Surrogate-model predictions

| Crystal | Case | Theory | Binding energy of the -3 complex [eV] |
|---|---|---|---|
| monoclinic HfO2 | nearest-neighbor pair of interstitial chromium and substitutional lanthanum on the hafnium sublattice | surrogate HSE06 | -0.05 |